Machine-learning estimates, not calculations

A B_Si substitution next to a C_i interstitial in zinc-blende SiGe (F-43m) (an ordered alloy) was studied in ML-estimated HSE06 (remark: shallow levels aren't counted), where its 0/-1 charge-state transition energy above the VBM equals 0.67 eV.
Within estimated HSE06, Cl on the Se sublattice and the Na interstitial on neighbouring sites in 2H-WSe2 is found to have a binding energy with pair and constituents neutral of 0.12 eV.
Diffusing Si interstitials carrying total charge -2 in ZnSe (F-43m) (zinc-blende) was studied in surrogate HSE06, where its migration barrier equals 0.97 eV.
Within ML-estimated r2SCAN, the Cd_Ga-V_Ga pair in charge state 0 in GaSb (F-43m) (zinc-blende) is found to have a migration barrier of 1.75 eV.
B substituting for In as a nearest neighbour of Al on the In sublattice in zinc-blende InP (F-43m) was studied in estimated HSE06, where its charge-conserving binding energy for Al_In(0) + B_In(0) → Al_In–B_In(0) equals -0.11 eV.
The V_Ga defect with one Sb atom in place of a host Ga atom as its nearest neighbour in wurtzite GaN (P63mc) was studied in ML-HSE06 (remark: shallow levels aren't counted), where its ε(0/-1) above the valence band maximum equals 1.62 eV.
Within surrogate HSE06, Ge on Si's site next to Re on Si's site in alpha-quartz SiO2 (remark: shallow levels aren't counted) is found to have a +2/+1 thermodynamic level (from VBM) of 1.69 eV.
Within ML-estimated HSE06, Se substituting for As next to substitutional Te on the As sublattice in zinc-blende AlAs (remark: shallow levels aren't counted) is found to have a transition level above valence band (+2/0) of 2.01 eV.
Within estimated HSE06, N in place of one O atom beside substitutional Mg on the Ge sublattice in quartz-type GeO2 (remark: shallow levels aren't counted) is found to have a transition level above valence band (0/-1) of 3.37 eV.
Within ML-HSE06, Al on Zr's site next to interstitial Na in monoclinic ZrO2 is found to have a binding energy (positive if they attract) (Fermi level at the host's own trapped hole's level) of 0.4 eV.
Within ML-predicted HSE06, Sr occupying one Si site and the Sr_Zr substitutional defect side by side in zircon (ZrSiO4) is found to have a binding energy in the neutral charge state of 1.83 eV.
Within ML-predicted HSE06, the 1NN complex of one Cr atom in an interstitial position with Cl at a site normally held by O in wurtzite ZnO (remark: shallow levels aren't counted) is found to have an energy of the +3/+2 transition below the conduction band bottom of 1.57 eV.
Within ML-predicted HSE06, a nearest-neighbor pair of Ga at a Zn site and Ca in place of one Zn atom in crystalline InGaZnO4, with Ga and Zn ordered in rows is found to have an equilibrium binding energy at mid-gap of 0.06 eV.
Within ML-predicted HSE06, a complex of silver on the silicon site and aluminum on the silicon site in silicon (remark: shallow levels aren't counted) is found to have a +1/0 level relative to the VBM of 0.11 eV.
The Hf vacancy adjacent to the Co interstitial in monoclinic HfO2 was studied in estimated HSE06, where its binding energy for v_Hf(-2) + Co_i(+2) → v_Hf–Co_i(0) equals 4.05 eV.
Within estimated HSE06, substitutional Te on the O site neighboring an interstitial vanadium atom in rutile (TiO₂) is found to have an E_b (isolated defects minus complex) for Te_O⁰ + vanadiumᵢ⁰ ⇌ (Te_O–vanadiumᵢ)⁰ of 0.27 eV.
Al at a site normally held by B and one Zn atom in place of a host B atom on neighbouring sites in hexagonal BN was studied in ML-estimated HSE06, where its binding energy for E_F pinned at the conduction band's bottom equals -0.79 eV.
B on C's site next to Co on C's site in C (Fd-3m) was studied in surrogate HSE06 (remark: shallow levels aren't counted), where its depth of the +2/+1 level below the CBM equals 5.22 eV.
The first-neighbour pair formed by an extra N atom between lattice sites and La occupying one In site in bixbyite In2O3 (Ia-3) was studied in ML-estimated HSE06, where its binding energy (positive if they attract) (La_In(0) + N_i(0) → La_In–N_i(0)) equals 0.33 eV.
Within ML-r2SCAN, S(i) with charge 0 in YOF (rhombohedral) is found to have a rate-limiting migration barrier of 1.14 eV.
A single Ta atom replacing Al directly beside a vacancy on the Al sublattice in w-AlN was studied in ML-predicted HSE06 (remark: shallow levels aren't counted), where its ε(-1/-2) measured down from the conduction band edge equals 0.53 eV.
A complex of interstitial Mn and an extra, interstitial O atom in diamond-cubic Ge (Fd-3m) was studied in estimated HSE06, where its charge-neutral pair binding energy equals 0.53 eV.
N substituting for O immediately neighbouring substitutional Be on the Ce site in ceria (CeO2) (Fm-3m) was studied in ML-estimated HSE06, where its binding energy evaluated at mid-gap equals 2.39 eV.
The N_O-Sc_Hf complex in HfSiO4 (I41/amd) was studied in ML-HSE06 (remark: shallow levels aren't counted), where its transition level above valence band (0/-1) equals 2 eV.